Surrogate-model predictions for known or invented materials (not first-principles results).

Task: estimate the ML-DFT (r2SCAN) result for melt-quenched amorphous (Ga$_{2}$O$_{3}$)$_{0.709}$(SiO$_{2}$)$_{0.291}$ (remark: a learned potential made the glass).
Answer: static relative permittivity 9.7

Task: estimate the ML-DFT (r2SCAN) result for melt-quenched amorphous (Ta$_{2}$O$_{5}$)$_{0.514}$(Ga$_{2}$O$_{3}$)$_{0.321}$(HfO$_{2}$)$_{0.165}$ (remark: a learned potential made the glass).
Answer: static relative permittivity 14.8